# Properties predicted by machine learning for materials that may not exist

YPb₃/AlN(0001)
functional: ML-r²SCAN with HSE06 band edges
remark: this method failed a lab check
electron barrier: 2.38 eV

Sn(101)–PbI₂ monolayer interface
functional: ML-r²SCAN+rVV10
unrelaxed work of separation: 0.22 J/m²